1. Sr2LiB9TeO19 (C2/c): ML-r²SCAN hole mass 12 m_e
2. orthorhombic SrGa2Te4 (010) on rhombohedral RbNdS2 (0001): ML-r2SCAN+rVV10 (remark: this method failed a lab check) work of separation 0.7 J/m²
3. interface between AgMg (110) and Ca-terminated CaZrO3 (010): ML-r2SCAN+rVV10 (remark: this method failed a lab check) work of separation 0.9 J/m²
4. CaPt4P2 (P4_2/mnm), (101) surface: ML-RPBE adsorption energy of H by RPBE -0.3 eV
5. Ni3Zn2Ge (P-3m1): ML-r²SCAN bulk modulus 174 GPa
6. Fe2Co13 (P-3m1), (01-11) surface: ML-PBEsol surface energy 2.8 J/m²
7. TaN (10-10) [P-62m]/rhombohedral MoS2 (0001) contact: ML-r2SCAN+rVV10 with HSE06 band edges (remark: this method failed a lab check) electron barrier 0.5 eV
8. glassy Ge–Si–Te–S (58 at.% Ge, 9 at.% Si, 12 at.% Te and 21 at.% S): ML-r2SCAN+D3 (remark: a learned potential made the glass) estimated gap without tail states 1.3 eV
9. Mo2RhPt5 (Amm2): ML-r²SCAN estimated band gap 0.0 eV
10. Ti4V2IrRu2O19 (F-43m): ML-PBEsol bulk modulus 199 GPa
11. NaInTe2 (I4/mcm), (100) surface: ML-r2SCAN+rVV10 surface energy 0.3 J/m²
12. La (P63/mmc), dilute Ag solute: ML-r²SCAN heat of solution from its element 0.0 eV